Surrogate-model predictions

monoclinic hafnium oxide in P2_1/c, Ta_Hf–Fe_Hf pair by ML-predicted DFT-HSE06 -> E_bind (Fermi energy at the conduction band edge, positive means attraction) -0.25 eV